{"compound": "Al22.9Ta9.1Si4.4O59.2N4.5 glass", "method": "ML-DFT-r2SCAN", "remark": "a learned potential made the glass", "εs": 10}